Os(0001) coating on Li3PO4(010) by ML-r²SCAN+rVV10 (remark: this method failed a lab check) → work of separation 0.76 J/m²
Hf(0001) coating on TaSi2(0001) by ML-r²SCAN+rVV10 (remark: this method failed a lab check) → work of separation 4.56 J/m²